Am1 H1 Li1 Na1 O6 V1 (No. 2); ML-DFT-r2SCAN; formation energy -2.39 eV per atom
Li5NbIn2AsF5 (Imma); ML-DFT-r2SCAN; formation energy -2.19 eV per atom
Hf4AlPb2N2 (P63/mmc), N migration by the interstitial mechanism, path: the easiest; ML-r2SCAN on a learned potential's paths; migration barrier 1.14 eV
P6422 TaSi2(10-10) on Pnma MgB4(001); ML-r2SCAN+rVV10 with HSE06 band edges (remark: this method failed a lab check); electron barrier 0.82 eV